Machine-learning estimates, not calculations

formula, symmetry, system, functional, binding energy (positive if they attract) (Sr_Si(-2) + Cr_i(0) → Sr_Si–Cr_i(-2)) [eV]
quartz (SiO2), P3221, Sr_{Si}–Cr_{i} center, estimated HSE06, 0.87